Machine-learning estimates, not calculations

{"formula": "AlAs (100) (F-43m)/InGaO₃ (0001) (P6₃/mmc)", "xc": "ML-estimated r2SCAN+rVV10", "work per unit area to separate the interface into two free surfaces [J/m^2]": 2.72}